A fitted model's guesses (not first-principles results)

Compound; Symmetry; System; Theory; Remark; Result
La2UO6; P-3m1; -; ML-G0W0 with spin-orbit coupling; -; estimated band gap 3.70 eV
HgIn4As4Se; No. 160; point defect Pm_Hg; ML-HSE06 hybrid DFT; "further charges may be stable; 4f levels left out"; transition level above valence band (+1/0) 0.29 eV
RhPO2S2; No. 84; -; ML-HSE06 hybrid DFT; -; estimated band gap 2.62 eV
GaN/In0.1875Al0.25Ga0.5625N interface, pseudomorphic on Cd0.0625Zn0.9375O(0001); -; -; ML-HSE06 + spin-orbit coupling; this method failed a lab check; electron barrier from the first layer into the second -0.15 eV
HgAg5Au4; No. 2; -; ML-r2SCAN meta-GGA; -; formation energy -0.04 eV/atom
Cu2AlGeTe4; No. 121; -; ML-HSE06+D3; -; estimated band gap 0.00 eV
GeF4; No. 19; -; ML-r2SCAN meta-GGA; -; hole mass 17.3 m_e
CuHfO3; No. 51; -; ML-r2SCAN+rVV10; -; bulk modulus 160 GPa